## AuAcSi$_3$ (Cmcm)
ML-DFT-r2SCAN results
predicted band gap: 0.0 eV

## Ta2NiPdPt2 (Pmm2)
ML-DFT-PBEsol results
resistivity ρ at 300 K: 22 uOhm cm